A fitted model's guesses for possibly hypothetical materials (not calculations).

ML-r2SCAN+U run on Ta₂PdRhO₆ (R3, No. 146) finished: effective mass of holes = 5.5 mₑ
ML-r2SCAN+rVV10 run on interface between NiAl(110) and YAlO₃(001) (remark: this method failed a lab check) finished: interfacial cleavage energy = 1.48 J m-2